Surrogate-model predictions

Within estimated r²SCAN+rVV10, TlInS2(0001) [P63/mmc]/Pb3O4(110) [Pbam] is found to have a work of separation of 0.29 J m-2.
Pm-3m ZrRh3(100) on Fd-3m Ge(100) was studied in estimated r²SCAN+rVV10 (remark: this method failed a lab check: work of separation), where its work of separation equals 4.39 J m-2.
NiB(010) [Cmcm]/AuSn(10-10) [P63/mmc] was studied in estimated r²SCAN+rVV10, where its work of separation equals 1.61 J m-2.
Co(100) [Fm-3m]/Rb2TeCl6(110) [Fm-3m] was studied in estimated r²SCAN+rVV10 (remark: this method failed a lab check: work of separation), where its work of separation equals 0.69 J m-2.
Within estimated r²SCAN+rVV10, Pm-3m LaSn3(100) on I4/mcm BaTe2(112) (remark: this method failed a lab check: work of separation) is found to have a work of separation of 0.94 J m-2.
Within estimated r²SCAN+rVV10, Hf5Ge3(10-10) [P63/mcm]/Ni3S2(10-11) [R32] is found to have a work of separation of 3.34 J m-2.
Fm-3m Rh(111) on Cmcm InPO4(010) was studied in estimated r²SCAN+rVV10 (remark: this method failed a lab check: work of separation), where its work of separation equals 1.11 J m-2.
Within estimated r²SCAN+rVV10, TaAs2(20-1) [C2/m]/Cs2S(001) [Pnma] (remark: this method failed a lab check: work of separation) is found to have a work of separation of 0.65 J m-2.
Within estimated r²SCAN+rVV10, Pd(001) on LaInO3(100) (orthorhombic perovskite structure) (remark: this method failed a lab check: a work of adhesion's change between two substrates) is found to have a work of separation of 1.73 J m-2.
Within estimated r²SCAN+rVV10, Ti3AlC(100) [Pm-3m]/Pt2Ge3(100) [Pnma] is found to have a work of separation of 3.66 J m-2.
Ir(100) [Fm-3m]/NiO(100) [Fm-3m] was studied in estimated r²SCAN+rVV10 (remark: this method failed a lab check: work of separation), where its work of separation equals 1.61 J m-2.
Within estimated r²SCAN+rVV10, Cu2ZnSnS4(100) [I-4]/PbTe(100) [Fm-3m] is found to have a work of separation of 0.42 J m-2.